Machine-learning estimates for materials that may not exist (not calculations)

We ran ML-r2SCAN on a (1 0 0)-oriented tetragonal TaNbZn₄Mg₂ surface (P4/mmm) and found that its surface energy σ is 1.67 J m⁻².